Rough figures, taken from calculations and perturbed at random

{"compound": "ordered zinc-blende Si0.5Ge0.5", "system": "migration of the Ta interstitial, net charge 0, unpaired electrons: 1", "method": "approximate r²SCAN", "remark": "If the spin changes on the way, to 3 unpaired electrons, the barrier in r2SCAN could be as low as 2.05 eV; If the spin changes on the way, to 3 unpaired electrons, the barrier in HSE06 could be as low as 2.01 eV", "migration barrier in all three dimensions [eV]": 2.37}
{"compound": "Si", "system": "defect pair of an Al substitutional and a Pt substitutional (Al_Si–Pt_Si)", "method": "approximate HSE", "pairing energy for E_F at the CBM (positive = bound) [eV]": 0.5}
{"compound": "monoclinic ZrO2", "space_group": "P2_1/c, no. 14", "system": "defect pair of a Mg substitutional on Zr and a Si substitutional on Zr (Mg_Zr–Si_Zr)", "method": "approximate HSE", "remark": "some electrons of Mg_Zr–Si_Zr(-3) may be the host's own", "(-2/-3) level's depth below the conduction band minimum [eV]": 0.24}
{"compound": "GaN", "system": "defect pair of an Al substitutional on Ga and a S substitutional on N (Al_Ga–S_N)", "method": "approximate HSE", "pairing energy for E_F at the CBM (positive = bound) [eV]": 0.06}